Values estimated by a neural network for possibly hypothetical materials

AlCoBeO4 (space group Pnma, no. 62) by ML-r2SCAN+U (remark: without LO-TO splitting) → top zone-centre optical mode 925 cm⁻¹
TlFeO4C (space group P21/c, no. 14), (0 0 1) surface plane by ML-r2SCAN+U+rVV10 → VBM depth below vacuum 5.80 eV
Al3Sc(111)/MoB(112) (α-MoB structure) interface by ML-r2SCAN+rVV10 (remark: this method failed a lab check) → separation work 3.25 J/m^2
ScTa–a-Al2O3 interface by ML-DFT-r2SCAN (remark: a learned potential made the glass; this method failed a lab check) → effective work function (EWF) 3.46 eV
ZrMgY2O6 (space group R3, no. 146), (02-21) surface plane, from the bulk band edges by ML-DFT-HSE06 → VBM depth below vacuum 7.01 eV
amorphous Sc60Si27Ta13 oxide by ML-DFT-HSE06 (remark: a learned potential made the glass) → predicted bandgap energy with band tails included 5.26 eV
russellite bismuth tungstate, Re at the W position by an ML model of the study of a defect (r2SCAN, against HSE06's band edges) (remark: further charges may be stable) → mid-gap defect formation energy in the most favourable chemical-potential limit -0.29 eV
Al2ZnSr2 (space group Immm, no. 71), interchange of one Sr atom and one Zn atom, charge: 0 by ML-DFT-r2SCAN → energy cost of swapping two nearby atoms 2.07 eV
C8H8CuN3O3 (space group P-1) by ML-r2SCAN+rVV10 → predicted electronic band gap 1.64 eV
RuSnCO6 (space group P-31m, no. 162) by ML-r2SCAN+rVV10 → K0 204 GPa
Al3NiY10 (space group P63/mmc, no. 194), (10-14) surface plane by ML-DFT-r2SCAN → work function 3.18 eV
interface of Si with Ga0.125Al0.875As (substrate: Ge(001)) by ML-HSE06 + SOC (remark: this method failed a lab check) → ΔEv (Si relative to Al0.875Ga0.125As) 0.39 eV